ML estimates (not simulated directly).

Crystal & Symmetry & Theory & m_h* [m_0] \\
\hline
Rb8Si27H27Au2O6 & P-1 & ML-r²SCAN+rVV10 & 3.09 \\
AgRb2BaCl5 & P4/mmm & ML-r²SCAN+rVV10 & 1.52 \\
BaGe(MoO4)2 & R-3m & ML-r2SCAN & 2.87 \\
YNbCo2Sb2 & Pmn2_1 & ML-r2SCAN & 1.49 \\
LiSr4CuO4(CO3)2 & P1 & ML-r²SCAN+rVV10 & 2.81 \\
VCa3O4 & Pmn21 & ML-r2SCAN & 14.8 \\
C5H15Br2OPW & P-1 & ML-r²SCAN+rVV10 & 18.1 \\
RbNa2CrO4 & P2_1/m & ML-r²SCAN+U & 11.3 \\
phosphoryl fluoride & P-1 & ML-r²SCAN+rVV10 & 13.3 \\
Ca(HSO4)2·H2O & P2_1/c & ML-r²SCAN+rVV10 & 16.3 \\
CaThP2O8 & I-4m2 & ML-r2SCAN & 3.02 \\
Na2Ca3Cu2P4Se2O22 & I-4 & ML-r2SCAN & 19.6 \\
CdMn2Cl6 & P-31m & ML-r²SCAN+U+rVV10 & 4.2 \\
B21H18O7 & P1 & ML-r²SCAN+rVV10 & 13.4 \\
AuAl5Te8 & P-42m & ML-r²SCAN+rVV10 & 0.76 \\
Li2PtCl6 & R-3 & ML-r²SCAN+rVV10 & 3.01 \\